Within ML-DFT (r2SCAN), the (1 0 5) face of Cs-Rb-In compound CsRb2In6 in Imma is found to have a surface energy of 0.31 J/m².

Within ML-r2SCAN+rVV10, the (-111) surface of C16H16F3NO4 in P-1 is found to have a surface energy of 0.13 J/m².

The (0 0 1) face of Ta-Rh-Pt compound Ta4Rh9Pt7 in P4/mmm was studied in ML-DFT (PBEsol), where its surface energy equals 2.22 J/m².

The (2 2 1) face of Ag-In compound Ag5In3 in C2/c was studied in ML-DFT (PBEsol), where its surface energy equals 0.77 J/m².